At the ML-r2SCAN+rVV10 level, orthorhombic BiTi8O7(010) on top of tetragonal CuAlS2(101) (remark: this method failed a lab check) shows a separation work of 1.01 J/m^2. At the ML-r2SCAN+rVV10 level, P41212 MgAs4(100) on I41/amd ZrSiS4(110) (remark: this method failed a lab check) shows a separation work of 0.38 J/m^2. At the ML-r2SCAN+rVV10 level, orthorhombic Ba2ZnBi2(010) on top of tetragonal SrAu2O4(100) (remark: this method failed a lab check) shows a separation work of 2.30 J/m^2. According to ML-r2SCAN+rVV10, orthorhombic Co2Si(101) on top of bcc Ta(110), fit 2 (remark: this method failed a lab check) has a separation work of 5.41 J/m^2. According to ML-r2SCAN+rVV10, P4/mmm MnPt(001) on P-4m2 AlGaAs2(001) [zincblende (100)] (remark: this method failed a lab check) has a separation work of 2.00 J/m^2. At the ML-r2SCAN+rVV10 level, delafossite PtCoO2(01-12) on top of rhombohedral Sb(0001), fit 2 (remark: this method failed a lab check) shows a separation work of 0.97 J/m^2. At the ML-r2SCAN+rVV10 level, zinc-blende ZnTe(110) on top of SrI2(111) [Fm-3m], fit 2 (remark: this method failed a lab check) shows a separation work of 0.19 J/m^2. According to ML-r2SCAN+rVV10, fcc Al(111) on top of cubic GaAs(110) (remark: this method failed a lab check) has a separation work of 0.92 J/m^2.